## MoO(OH) (I4/m)
ML-r2SCAN+U+rVV10 results
elastic shear modulus: 26.6 GPa

## amorphous Al50Si30Ta20 oxynitride with 14% N
ML-DFT-r2SCAN results
remark: a learned potential made the glass
formation energy per atom: -2.71 eV per atom

## Ca2Zr2GePb3(0 1 0) surface (Pmc2_1)
ML-DFT-r2SCAN results
surface energy σ: 0.75 J/m2

## MgCoNiSn (F-43m), (100) surface
ML-DFT-r2SCAN results
surface energy σ: 1.68 J/m2

## a-Ge–Te–Se (54 at.% Ge, 20 at.% Te and 26 at.% Se)
ML-DFT-r2SCAN results
remark: a learned potential made the glass
total dielectric constant (electronic + ionic): 25.9

## CsIr2B2(0 1 0) surface (Fddd)
ML-RPBE results
hydrogen adsorption energy calculated with the RPBE functional: -0.34 eV

## Li2AgCuBr4 (Pmn2_1)
ML-r2SCAN+rVV10 results
electron effective mass m*: 0.34 mₑ

## Fe4Co2Cu3O11 (P4/nmm), substitutional Ni on the Cu site (NiCu)
ML-DD-RSH-CAM results
remark: further charges may be stable
ε(+/0) − E_v: 2.19 eV

## Ge/Zn0.1875Mg0.8125S0.9375Te0.0625, (001) orientation, at the in-plane lattice constant of ZnSe0.9375Te0.0625
ML-HSE06 with spin–orbit coupling results
remark: this method failed a lab check
ΔE_c (Zn0.1875Mg0.8125S0.9375Te0.0625 relative to Ge): 0.39 eV

## a-Zr0.9Al0.1O1.95–single-layer MoTe2 interface
ML-r2SCAN with hybrid band edges results
remark: a learned potential made the glass; this method failed a lab check
conduction band offset (Zr0.9Al0.1O1.95 relative to MoTe2): 1.35 eV

## Tm5Co4Ni6Ge10 (I4/mmm)
ML-DFT-r2SCAN results
electron-phonon resistivity at 300 K: 41.4 μΩ-cm

## a-As–Sb–Te (18 at.% As, 41 at.% Sb and 41 at.% Te)
ML-r2SCAN+rVV10 results
remark: a learned potential made the glass
Young's modulus: 23.6 GPa